Estimates, from a fitted model

By comparison, the ML-estimated formation enthalpy of In<sub>2</sub>Th is -0.40 eV per atom.

Recall that the ML-estimated average atomic volume of Sr<sub>22</sub>U<sub>3</sub> is 52.2 Å³.